compound & theory & remark & density (d) [g/cm3] \\
\hline
non-crystalline 89ZrO$_{2}$-11SiO$_{2}$ (mol%) & ML-r2SCAN+rVV10 & a learned potential made the glass & 5.18 \\
amorphous In77Ga12P11 oxide & ML-r2SCAN+rVV10 & a learned potential made the glass & 6.23 \\
non-crystalline 91.9HfO$_{2}$-8.1Al$_{2}$O$_{3}$ (mol%) & ML-r2SCAN+rVV10 & a learned potential made the glass & 8.82 \\
a-W$_{73}$La$_{15}$Ta$_{12}$ & ML-r2SCAN & a learned potential made the glass & 14.78 \\